Estimates, from a fitted model

material=ZrTa2, property=ML-estimated room-temperature resistivity, value=12.7 μΩ cm
In addition, the ML-estimated resistivity of PdRhSe2 is 69 microhm-centimetres.